Task: estimate the ML-r2SCAN meta-GGA result for amorphous Co59Zr22Hf8Fe11 (remark: a learned potential made the glass).
Answer: density (d) 8.80 g/cm3

Task: estimate the ML-r2SCAN meta-GGA result for francium potassium aluminum fluoride (Fr2KAl3F12) (R-3m, #166).
Answer: valence-band hole effective mass 17.6 m₀

Q: What does ML-r2SCAN+rVV10 give for amorphous Y0.54Si0.27Zr0.1La0.09Ox (remark: a learned potential made the glass)?
A: The formation energy E_f is -3.62 eV atom⁻¹.

Q: What does ML-r2SCAN meta-GGA give for GdGeOZn (P4/nmm, #129)?
A: The B0 is 79 GPa.

Task: estimate the ML-r2SCAN meta-GGA result for SiO2/HfO2 (amorphous, oxide dipole layer with Mo/Tm = 75/25) (remark: a learned potential made the glass; this method failed a lab check; the HfO2 is largely crystalline).
Answer: threshold voltage shift -0.180 V

Q: What does ML-r2SCAN meta-GGA give for Re3Mg (P63/mmc)?
A: The formation energy per atom is 0.11 eV atom⁻¹.

Task: estimate the ML-DFT (PBEsol) result for ytterbium thulium nitride (Yb3Tm11N13) (R3m, #160).
Answer: B0 163 GPa

Task: estimate the ML-r2SCAN meta-GGA result for the (113) facet of magnesium rhodium silicide (Mg3RhSi) (Cmcm, #63).
Answer: work function φ 3.88 eV

Q: What does ML-r2SCAN meta-GGA give for the (110) Rh2Si surface (Fd-3m, #227)?
A: The surface energy γ is 1.96 J/m2.

Q: What does an ML model of the study of adsorption in HSE06 (starting from r2SCAN's structures) give for the (001) Al8CdGa3N8Ni28 surface (Pm, #6)?
A: The HSE06 adsorption energy of H is -0.46 eV.

Q: What does ML-r2SCAN+rVV10 with HSE06 band edges give for the AuAl2(111)–ML BiOI interface (remark: this method failed a lab check)?
A: The n-SBH is -0.55 eV.

Task: estimate the ML-r2SCAN+rVV10 result for hexagonal Ho(10-10) on top of cubic ErSb(100) (remark: this method failed a lab check).
Answer: ideal work of separation 1.70 J/m2

Q: What does ML-HSE06+D3 give for aluminum nickel selenide (Al2NiSe4) (P-1, #2)?
A: The formation energy per atom is -0.80 eV atom⁻¹.

Task: estimate the ML model of a dielectric-dependent hybrid with spin–orbit coupling result for BiAlO3/SrHfO3 on BaSn0.5Ti0.5O3(001) (remark: this method failed a lab check).
Answer: conduction band offset (second layer relative to the first layer) 2.69 eV

Task: estimate the ML-r2SCAN+rVV10 result for monolayer PtS2 on Ag(110).
Answer: unrelaxed W_sep 0.93 J/m2

Task: estimate the ML-RPBE result for the (31-2) surface of Y8NiCu2 (C2/m).
Answer: RPBE-calculated oxygen adsorption energy ΔE_O* -3.42 eV

Q: What does ML-r2SCAN+rVV10 give for amorphous AlWYOx (Al:W:Y = 84:9:7) (remark: a learned potential made the glass)?
A: The formation energy E_f is -3.13 eV atom⁻¹.

Task: estimate the ML-r2SCAN meta-GGA result for a film of ZrRh3 on InAlP2(110).
Answer: interface energy per unit area -0.20 J/m2

Q: What does ML-r2SCAN+rVV10 give for monolayer ZrNCl on IrTe2?
A: The unrelaxed W_sep is 0.22 J/m2.

Q: What does ML-HSE06 with spin–orbit coupling give for In0.625Ga0.375P/Al0.875Ga0.125As on Ge(110) (remark: this method failed a lab check)?
A: The conduction band offset (second layer relative to the first layer) is 0.10 eV.

Q: What does ML-HSE06 with spin-orbit coupling where it matters, over all directions give for strontium zinc oxide (Sr4ZnO5) (Cmcm, #63)?
A: The electron band mass is 0.42 m₀.

Task: estimate the ML-HSE06 hybrid DFT result for ordered Al2Ge4.5Si0.5O13 (P1, #1).
Answer: ε_inf 2.69

Q: What does ML-r2SCAN+D3 give for amorphous Si–Te–Se (43 at.% Si, 43 at.% Te and 14 at.% Se) (remark: a learned potential made the glass)?
A: The energy of formation is -0.06 eV atom⁻¹.

Task: estimate the ML-r2SCAN meta-GGA result for the Hf-Co-Zn compound HfCo4Zn (F-43m, #216).
Answer: ωp 3.94 eV